# Values estimated by a neural network for possibly hypothetical materials

[ML-r2SCAN] BaHfCrO6 (Pbcm): polaronic binding energy of a conduction electron = 283 meV